ML estimates for known or invented materials (not simulated directly).

compound & space group & system & method & work function φ [eV] \\
\hline
RhPb2 & I4/mcm & (112) surface & ML-r²SCAN & 3.97 \\